Estimated by a model fitted to DFT

Task: estimate the surrogate HSE06 result for the Al_Si-Sb_C complex in 4H-SiC.
Answer: binding energy, neutral complex from neutral partners 3.57 eV